ML estimates for possibly hypothetical materials.

ordered AlAs₀.₇₅P₀.₂₅ (P4̄3m), one arsenic and one aluminum atom with their lattice sites swapped, charge: 0 / ML-r2SCAN+rVV10 / E_f (close antisite pair): 3.33 eV
CaCu₂ (Imma), one copper and one calcium atom with their lattice sites swapped, charge: 0 / ML-r2SCAN / E_f (close antisite pair): 2.43 eV
Rb₂LiVTe₂S₂ (Cmc2₁) / ML-r2SCAN / low-frequency dielectric constant: 8.1
amorphous Al63Lu37 oxynitride with 19% N / ML-r2SCAN+rVV10 (remark: a learned potential made the glass) / Young's modulus: 140 GPa
amorphous Ni₃Si₇₄B₂₃ (at.%) / ML-r2SCAN (remark: a learned potential made the glass) / mass density: 3.98 g/cm3
NiFeCrO₄ (Imma) / ML-HSE06 / clamped-ion dielectric permittivity ε(∞): 5.02
CaAg on top of α-Ga₂O₃(0001) / ML-r2SCAN with HSE06 band edges (remark: this method failed a lab check) / n-type SBH: 0.08 eV
Y₅AlVBr (P6̄) / ML-r2SCAN / bulk elastic modulus: 51.0 GPa
Y₀.₉Sc₀.₁O₁.₂₉P₀.₁₄ on a 4H-SiC substrate / ML-r2SCAN with hybrid band edges (remark: a learned potential made the glass; this method failed a lab check) / electron injection barrier: 0.13 eV
amorphous Ga₁₄Si₉Sb₁₁Se₆₆ (at.%) / an ML model of a learned potential / mass density: 4.38 g/cm3
HfZr₄O₆ (Cmcm), (001) facet / an ML model of the study of adsorption in HSE06 (starting from r2SCAN's structures) / HSE06-calculated hydrogen adsorption energy ΔE_H: -1.07 eV
Ba3Y4PtSeO14 (P6422) / ML-r2SCANh / formation energy per atom: -2.78 eV per atom
Ir₃AgCr (R3̄m) / ML-r2SCAN / ħω_p: 4.96 eV
Y₄As₂Se₃ (P6₃/mmc) / ML-r2SCAN+rVV10 / predicted energy band gap: 0.34 eV
Zr₂Ta₁₅Ti₃Si₁₃ (P4₁2₁2) / ML-r2SCAN / bulk elastic modulus: 206 GPa
MgSrSe₂ on a GaN substrate / ML-r2SCAN with hybrid band edges (remark: a learned potential made the glass; this method failed a lab check) / electron injection barrier: 1.06 eV